ML-hybrid DFT (HSE06) predicts that orthorhombic gadolinium indate in Pmmn has an estimated band gap of 3.62 eV.